Estimates, from a fitted model

# ML-estimated formation enthalpy [eV/atom]; ML-estimated room-temperature thermal conductivity [W/(m K)]; ML-estimated Debye temperature [kelvin]; ML-estimated average atomic volume [Å³]; ML-estimated volume modulus [GPa]
Ba14Ga26Mg4Sr | -0.45 4.69 226 28 38.1
Ni2FeSn | -0.19 32.8 275 13.3 149
TePI | -0.05 1.82 145 32 20.3
CsMnH3 | -0.21 2.53 231 17.5 19.7
InBe2V | -0.04 27.1 496 12.5 124
GaCl7O22 | -0.29 1.98 249 14.5 16.9
Zr2AlN | -1.22 28.3 537 16.0 157
WSn | 0.15 14.2 302 19.2 153
ZrIn3 (Pm-3m) | -0.36 57 289 22 79
Mn2.9Fe0.1N1.95 | -0.41 12.9 504 10.5 141
Cu2Mg3Sb4Sr | -0.49 1.61 260 25 47.3
Cu3S2Au (I4132, #214) | -0.21 0.71 202 16.4 80
V3SiO | -1.19 11.3 519 11.8 205
VB4 | -0.45 54 1155 7.7 241
PrGeTe3 | -0.92 0.63 181 32 38.0
Mg2NbCl9 | -1.79 1.03 213 25 15.3